Surrogate-model predictions for real and hypothetical materials (not first-principles results):

Sr7Co2O17 (space group P-1)
functional: ML-HSE06
estimated electronic band gap: 2.0 eV

amorphous Nb₀.₇₄Si₀.₁₆La₀.₁OxNy (N/(N+O) = 0.27)
functional: ML-r2SCAN
remark: a learned potential made the glass
static dielectric constant ε0: 24

K6Si2O7 (space group P21/c), Al on Si's site
functional: ML-r2SCAN with HSE06 band edges
remark: further charges may be stable
(0/−) charge transition level above the VBM: 2.2 eV

BaZrN2 (space group P4/nmm), Al on Zr's site, in the growth that favours it most
functional: ML-r2SCAN with HSE06 band edges
remark: further charges may be stable
defect formation enthalpy with the Fermi energy at midgap: 1.9 eV